Task: estimate the ML-DFT-r2SCAN result for NaBSe2 (R-3m).
Answer: valence-band hole effective mass 0.83 m_e

Q: What does ML-DFT-r2SCAN give for GeWO4 (P213)?
A: The valence-band hole effective mass is 9.5 m_e.